Estimated by a model fitted to DFT

CoSi2 (cobalt disilicide) [#225], migration of the Ni_Co–V_Co pair, fluorite-type / ML-predicted r2SCAN / migration barrier 2.56 eV
GeO2 (germania) [#136], migration of the N_O–V_O pair, rutile, q=-1 / ML-predicted r2SCAN / migration barrier 3.67 eV
BeO (beryllia) [#186], migration of the I interstitial, wurtzite, q=-1 / ML-r2SCAN / migration barrier 1.92 eV
SiC (silicon carbide) [#216], migration of the Ti_Si–V_Si pair, 3C, q=+2 / ML-r2SCAN / migration barrier 6.06 eV
MgO (magnesia) [#225], migration of the Ba interstitial, rock-salt, q=+2 / ML-predicted r2SCAN / migration barrier 2.25 eV
ZrO2 (zirconium dioxide) [#137], migration of the Fe interstitial, tetragonal, q=+3 / ML-estimated r2SCAN / migration barrier 2.21 eV
LiTaO3 [R3c], Ca migration by the interstitial mechanism, rhombohedral, charge +2 / estimated r2SCAN / migration barrier 1.75 eV
Sc2O3 [Ia-3], Mn migration by the interstitial mechanism, bixbyite, charge +1 / ML-predicted HSE06 / migration barrier 1.01 eV
ZnO (zinc(II) oxide) [#186], migration of the Ge_Zn–V_Zn pair, wurtzite, q=-2 / ML-r2SCAN / migration barrier 1.37 eV
TiSi2 [Fddd], La migration by the vacancy mechanism, C54, on Ti's site, paired with a vacancy of Ti / estimated r2SCAN / migration barrier 4.07 eV